ML estimates for possibly hypothetical materials (not calculations)

Compound, Symmetry, System, Functional, Remark, Result
CrZr₂Ge₂, "P4/mbm, No. 127", -, ML-DFT (r2SCAN), -, intraband plasma frequency 2.35 eV
amorphous SiO₂/HfO₂ interface modified by an oxide layer of 50 at.% B and 50 at.% Be on a cation basis, -, -, ML-DFT (r2SCAN), a learned potential made the glass; this method failed a lab check; the HfO2 is largely crystalline, ΔVT 0.005 V
CsMgI3, Pnma, -, ML-r²SCAN and r²SCAN+rVV10, -, ion-clamped dielectric constant 3.66
BeZnSe₂, "I-42d, No. 122", -, ML-r²SCAN+rVV10, -, shear modulus 41.2 GPa
Sr₂PrCu₄O₈, "Cmmm, No. 65", -, ML-DFT (r2SCAN), -, ΔHf -1.87 eV atom⁻¹
ZrB2 on GaN(000-1), -, -, ML-r²SCAN with HSE06 band edges, this method failed a lab check, Schottky barrier to the conduction band -0.08 eV
Cr₂AlC(0001) [P6₃/mmc]/Ag₂SO₄(001) [Fddd] interface, -, -, ML-r²SCAN+rVV10, this method failed a lab check, interfacial work of separation 2.43 J/m^2
Cd₂GeSe₄, "Pnma, No. 62", "interstitial Se (Seᵢ), in the growth environment that most promotes this defect", ML-r²SCAN with HSE06 band edges, further charges may be stable, formation energy with the Fermi level at midgap 1.29 eV
NiAgSb2, P-3m1, (0001) surface, ML-DFT (r2SCAN), -, surface energy γ 0.74 J/m^2
crystalline Nb3Cu on amorphous Al2O3, -, -, ML-DFT (r2SCAN), a learned potential made the glass, unrelaxed Wad 2.88 J/m^2
Pb(001)/rutile-type TiO₂(110) interface, -, -, ML-r²SCAN+rVV10 with HSE06 band edges, -, Schottky barrier to the conduction band 0.52 eV
"Ti₃AlC(100) [Pm-3m]/BaZnO₂(0001) [P3₁21] interface, fit 2", -, -, ML-r²SCAN+rVV10, this method failed a lab check, interfacial work of separation 2.75 J/m^2
C₂₁H₁₉N₃O₄, "P1, No. 1", -, ML-r²SCAN+rVV10, -, bulk modulus K 13.3 GPa
Mg₂SbN₃, "Cmc2₁, No. 36", Mg-site Fe (Fe_Mg), ML-DD-RSH-CAM, further charges may be stable, (0/-1) acceptor level above the valence band 3.91 eV
Zn₂HfGeW₂O₁₂, "Pnc2, No. 30", -, ML-DFT (r2SCAN), -, average electron effective mass 2.06 m0
V5Ta3, R3m, (11-20) surface, ML-RPBE, -, RPBE ΔE_ads(*O) -2.72 eV
Sc₆P₂S₃, "C2/m, No. 12", -, ML-DFT (r2SCAN), -, bulk modulus K 91 GPa
TlInSe₂ (thallium indium selenide), "P4₁2₁2, No. 92", (210) face, ML-r²SCAN+rVV10, -, ionization potential (IP) 5.39 eV
In₀.₆₂₅Ga₀.₃₇₅As₀.₀₆₂₅P₀.₉₃₇₅/GaAsSb (Sb content 18.75%) interface grown on GaAs(001), -, -, ML-HSE06 + spin-orbit coupling, this method failed a lab check, CBM of GaAs₀.₈₁₂₅Sb₀.₁₈₇₅ relative to In₀.₆₂₅Ga₀.₃₇₅As₀.₀₆₂₅P₀.₉₃₇₅ -0.01 eV
Bi₄Ge₃O₁₂ (bismuth orthogermanate), "Pc, No. 7", -, ML-r²SCAN+U, -, ΔHf -1.63 eV atom⁻¹
P-3m1 PtSe2(0001) on P2/c ZnWO4(010), -, -, ML-r²SCAN+rVV10, this method failed a lab check, interfacial work of separation 0.40 J/m^2
Al (aluminium), "P6₃/mmc, No. 194", dilute Sn solute, ML-DFT (r2SCAN), -, heat of solution with respect to the pure elemental solute 1.09 eV
NaNdBi, "P-62m, No. 189", -, ML-r²SCAN+rVV10, without LO-TO splitting, highest optical phonon frequency at Γ 188 cm-1
Rb₂NaInP₂, "Ibam, No. 72", -, ML-r²SCAN and r²SCAN+rVV10, -, low-frequency dielectric constant 11.1